Surrogate-model predictions for real and hypothetical materials

## amorphous Bi63Si22Ba15 oxide
ML-r²SCAN+rVV10 results
remark: a learned potential made the glass
formation energy per atom: -2.0 eV atom⁻¹

## amorphous Hf-Si-O-N (cation ratio Hf:Si = 92:8, N/(N+O) = 0.26)
ML-r²SCAN+rVV10 results
remark: a learned potential made the glass
formation energy per atom: -3.1 eV atom⁻¹

## amorphous Al-Ba-Sr-Ca-O-N (cation ratio Al:Ba:Sr:Ca = 59:19:15:7, N/(N+O) = 0.57)
ML-r²SCAN+rVV10 results
remark: a learned potential made the glass
formation energy per atom: -2.1 eV atom⁻¹

## amorphous Fe0.65Ti0.25Ta0.1 alloy
ML-r2SCAN meta-GGA results
remark: a learned potential made the glass
formation energy per atom: 0.0 eV atom⁻¹